Surrogate-model predictions

Q: What does ML-HSE06 give for a single Ga atom replacing Al and the Te-on-O substitution on neighbouring sites in α-Al2O3?
A: The binding energy with pair and constituents neutral is 0.38 eV.

Task: estimate the surrogate HSE06 result for a single C atom replacing Ti as a nearest neighbour of Al occupying one Ti site in tetragonal SrTiO3 (remark: shallow levels aren't counted).
Answer: energy of the +1/0 transition below the conduction band bottom 2.87 eV

Task: estimate the surrogate HSE result for interstitial vanadium diffusion in monoclinic zirconia (charge state +5).
Answer: migration barrier 1.92 eV

Q: What does estimated HSE06 give for Cd in place of one W atom next to interstitial Cu in 2H-WSe2?
A: The binding energy (positive if they attract) (Cd_W(0) + Cu_i(+1) → Cd_W–Cu_i(+1)) is 0.34 eV.

Q: What does ML-HSE give for Sb on Ti's site next to interstitial vanadium (V, which isn't a vacancy) in anatase TiO2 (I41/amd) (remark: shallow levels aren't counted)?
A: The transition level below conduction band (+3/+2) is 0.64 eV.

Q: What does estimated HSE06 give for interstitial Cr next to interstitial Ni in cubic BAs (remark: shallow levels aren't counted)?
A: The transition level above valence band (+1/0) is 1.13 eV.

Q: What does surrogate HSE06 give for the Zr_Si-Si_i complex in quartz (SiO2) (P3221)?
A: The binding energy (positive if they attract) (Fermi level at the valence band's top) is 0.66 eV.

Q: What does ML-estimated HSE06 give for a vacancy left by a missing Y atom in the first coordination shell of the Fe_i defect in cubic Y2O3 (Ia-3) (remark: shallow levels aren't counted)?
A: The transition level above valence band (-1/-2) is 3.63 eV.

Task: estimate the estimated HSE06 result for B substituting for Zn adjacent to a single Ga atom replacing Zn in sphalerite ZnTe.
Answer: binding energy (positive if they attract) (Fermi level at the conduction band's bottom) 0.23 eV

Task: estimate the surrogate HSE06 result for a P atom occupying a Ga site paired with Ta substituting for Ga in wurtzite GaN.
Answer: binding energy, neutral complex from neutral partners 0.93 eV

Q: What does ML-HSE06 give for one Sc atom in place of a host C atom with C at an interstitial site as its nearest neighbour in 4H-SiC (remark: shallow levels aren't counted)?
A: The E_C − ε(+3/+2) is 2.49 eV.

Q: What does ML-HSE06 give for C on Si's site next to Ga on Si's site in orthorhombic Si2N2O?
A: The reaction energy gain for C_Si(0) + Ga_Si(-1) → C_Si–Ga_Si(-1) is 0.36 eV.

Task: estimate the ML-predicted HSE06 result for S on O's site next to interstitial F in wurtzite ZnO.
Answer: binding energy of the +1 complex 1.62 eV

Task: estimate the ML-HSE06 result for a complex of molybdenum on the gallium site and a Fe_i interstitial in β-Ga2O3.
Answer: complex binding energy, Mo_Ga(0) + Fe_i(0) → Mo_Ga–Fe_i(0) 0.22 eV

Q: What does surrogate HSE06 give for the F_Ca-Hf_Ca complex in fluorite CaF2 (remark: shallow levels aren't counted)?
A: The transition level above valence band (-4/-5) is 8.94 eV.

Task: estimate the ML-predicted HSE06 result for a single W atom replacing B next to C at a site normally held by B in h-BN.
Answer: association energy for C_B(0) + W_B(+1) → C_B–W_B(+1) 0.7 eV

Q: What does ML-r2SCAN give for Mn(i)(+2) in zinc-blende GaSb?
A: The migration enthalpy is 0.57 eV.

Task: estimate the surrogate HSE06 result for a complex of magnesium in place of one silicon atom and sulfur in place of one nitrogen atom in beta-Si3N4 (P63/m).
Answer: energy lowering upon pairing, Mg_Si(-2) + S_N(+1) → Mg_Si–S_N(-1) 1.84 eV

Task: estimate the ML-estimated HSE06 result for P occupying one Si site in the first coordination shell of the Ge_i defect in zinc-blende SiGe (an ordered alloy) (remark: shallow levels aren't counted).
Answer: thermodynamic charge transition level (+1/0) from the valence band 0.9 eV

Task: estimate the estimated HSE06 result for the Cu_i-F_i complex in zinc-blende InP.
Answer: binding energy (positive if they attract) (Cu_i(+1) + F_i(+1) → Cu_i–F_i(+2)) -0.09 eV

Q: What does ML-predicted HSE06 give for the first-neighbour pair formed by substitutional Nb on the Hf site and a single Mo atom replacing Hf in monoclinic HfO2 (remark: shallow levels aren't counted)?
A: The (+1/0) level measured from the valence band maximum is 3.73 eV.

Task: estimate the ML-predicted HSE06 result for a La_W substitution beside Be in place of one W atom in bulk 2H-WS2.
Answer: binding energy (attraction positive) for Be_W(0) + La_W(-1) → Be_W–La_W(-1) 1.78 eV

Task: estimate the surrogate HSE06 result for the As_La-B_La complex in hexagonal La2O3 (P-3m1).
Answer: binding energy for As_La(+2) + B_La(+1) → As_La–B_La(+3) 0.61 eV

Q: What does surrogate r2SCAN give for S substituting Se and migrating via a Se vacancy, q = 0 in ZnSe (F-43m) (zinc-blende)?
A: The migration barrier is 2.2 eV.